# Output of a DFT surrogate for known or invented materials

1. SrSn4Al8 (No. 139): ML-r²SCAN minimum plasma frequency 5.26 eV
2. YZn8Cu6Ag3Au3 (No. 35): ML-r²SCAN minimum plasma frequency 4.40 eV
3. Rh2Se3 (No. 148): ML-r²SCAN minimum plasma frequency 0.60 eV
4. Hf2TiNiZn2Al3 (No. 38): ML-r²SCAN minimum plasma frequency 1.92 eV
5. Ba12SrNi3Pd8 (R-3): ML-r²SCAN minimum plasma frequency 1.43 eV
6. RbZn11 (I41/amd): ML-r²SCAN minimum plasma frequency 3.21 eV
7. Sc2AuIn (No. 123): ML-r²SCAN minimum plasma frequency 4.15 eV
8. LaPdCu2 (No. 63): ML-r²SCAN minimum plasma frequency 2.73 eV
9. LiTi2AlZn2 (No. 146): ML-r²SCAN minimum plasma frequency 1.58 eV
10. Sr3Ag2Ir7 (No. 166): ML-r²SCAN minimum plasma frequency 2.07 eV
11. YCdTe2 (No. 38): ML-r2SCAN+rVV10 minimum plasma frequency 0.86 eV
12. Ca8RuRhGe2 (No. 10): ML-r²SCAN minimum plasma frequency 1.44 eV
13. CaMg11Ga (No. 12): ML-r²SCAN minimum plasma frequency 4.25 eV
14. Nb12Al3Ga3Fe2Si2As6 (No. 187): ML-r²SCAN minimum plasma frequency 1.37 eV
15. Cu4ZnTa3 (No. 47): ML-r²SCAN minimum plasma frequency 3.67 eV
16. Sr6RhN (No. 10): ML-r2SCAN+rVV10 minimum plasma frequency 2.04 eV
17. Sr2ZnSbO6 (No. 87): ML-r²SCAN minimum plasma frequency 2.00 eV
18. Sr3Ag8 (No. 71): ML-r²SCAN minimum plasma frequency 3.68 eV
19. Hf4FeCo (No. 97): ML-r²SCAN minimum plasma frequency 2.24 eV
20. NbZr2Ni4Sb4 (No. 8): ML-r²SCAN minimum plasma frequency 1.44 eV
21. Ga6Ru5Rh (Immm): ML-r²SCAN minimum plasma frequency 5.68 eV
22. La7P4 (No. 12): ML-r²SCAN minimum plasma frequency 1.36 eV
23. Ca2Zn3Bi4BIr4 (No. 8): ML-r²SCAN minimum plasma frequency 1.92 eV
24. ScZnCu (No. 186): ML-r²SCAN minimum plasma frequency 3.25 eV